# Approximate values from a learned model for known or invented materials (not calculations)

We ran ML-DFT-r2SCAN on Ni₃Nb₆S₁₃ (P4/m) and found that its bare plasma frequency ωpl is 1.24 eV. We ran ML-r2SCANh on Zn₄B₂O₇ (C2) (remark: without LO-TO splitting) and found that its highest optical phonon frequency at Γ is 1264 cm⁻¹.